Surrogate-model predictions

[ML-HSE06] β-Ga2O3, F on O's site next to interstitial Ga (remark: shallow levels aren't counted): CBM-referenced depth of ε(+2/0) = 0.21 eV
[ML-predicted HSE06] α-Al2O3, single Sr atom replacing Al paired with substitutional Ca on the Al site at nearest-neighbour distance (remark: shallow levels aren't counted): transition level below conduction band (+2/+1) = 7.66 eV
[ML-HSE06] zinc-blende GaAs, nearest-neighbour pair of a single Sn atom replacing Ga and an extra N atom between lattice sites (remark: shallow levels aren't counted): transition level below conduction band (+1/0) = 1.09 eV
[ML-estimated HSE06] polar orthorhombic HfO2, C-on-O substitution adjacent to a single Be atom replacing Hf (remark: shallow levels aren't counted): 0/-4 level below the conduction band minimum = 2.18 eV
[estimated HSE06] diamond cubic Si, complex of Bi at a Si site and a Co_i interstitial (remark: shallow levels aren't counted): transition level below conduction band (+2/+1) = 0.43 eV
[ML-HSE06] 4H-SiC, Se_Si substitution paired with a beryllium interstitial (remark: shallow levels aren't counted): +2/+1 thermodynamic level below the CBM = 1.29 eV
[ML-estimated HSE06] α-quartz SiO2, complex of As substituting for O and Cu on the Si site (remark: shallow levels aren't counted): distance of the +2/+1 level below the conduction band = 6.08 eV
[surrogate HSE06] HfZrO4 (Pc), C atom occupying a Zr site next to substitutional S on the O sublattice, an ordered alloy (remark: shallow levels aren't counted): energy of the -2/-4 transition below the conduction band bottom = 0.61 eV
[ML-HSE06] zinc-blende Si₀.₅Ge₀.₅ (F4̄3m), C interstitial defect paired with a vanadium interstitial defect, ordered alloy (remark: shallow levels aren't counted): trap depth Ec − Et (+/0) = 0.7 eV
[ML-predicted HSE06] fluorite CaF2, Hf on Ca's site next to Y on Ca's site (remark: shallow levels aren't counted): depth of the +1/0 level below the CBM = 0.87 eV
[estimated HSE06] monoclinic ZrO2, Mn in place of one Zr atom beside substitutional In on the Zr sublattice (remark: shallow levels aren't counted): transition level below conduction band (-2/-3) = 2.11 eV